Output of a DFT surrogate for known or invented materials (not simulated directly)

Q: What does ML-r2SCAN give for InCo2Pt in Pm?
A: The lead of parallel spins over the best other order is 3 meV per magnetic atom.